Surrogate-model predictions

formula	theory	remark	interface separation energy [J/m^2]
P6_3/mmc potassium antimonide (0001) covered by R-3m molybdenum diboride (10-14)	surrogate r2SCAN+rVV10	this method failed a lab check: work of separation	0.86
I4/mmm barium peroxide (110) covered by I4_1/amd SrCu2O2 (100)	surrogate r2SCAN+rVV10	-	0.83
P-3m1 zirconium ditelluride (0001) covered by Fm-3m silver (110)	surrogate r2SCAN+rVV10	-	0.92
Cmc2_1 bismuth metasilicate (100) covered by Pnma barium iodide (100)	surrogate r2SCAN+rVV10	-	0.79
Cmc2_1 potassium triselenide (110) covered by P4_2/mnm titanium dioxide (100)	surrogate r2SCAN+rVV10	-	0.35
Fd-3m bismuth ruthenate (110) covered by P6_3/mcm Mn5Ge3 (10-10)	surrogate r2SCAN+rVV10	-	2.66
P4132 Ta3Al2C(100) on P-1 HfZrO4(001) [baddeleyite (001)]	surrogate r2SCAN+rVV10	this method failed a lab check: work of separation	2.49
Cmcm tin selenide (010) covered by R-3m Ba3Nb2O8 (0001)	surrogate r2SCAN+rVV10	-	0.35
I4/mmm Y2BiO2(101) on Fm-3m NdSe(100)	surrogate r2SCAN+rVV10	-	1.06
P6_3/mmc silver cobalt oxide (0001) covered by Fm-3m copper (110)	surrogate r2SCAN+rVV10	this method failed a lab check: work of separation	2.72
P63/mmc Pm(0001) on C2/m Pt3Si(10-1)	surrogate r2SCAN+rVV10	-	3.76
Fm-3m silver (110) covered by Fd-3m MgCu2 (110)	surrogate r2SCAN+rVV10	-	2.8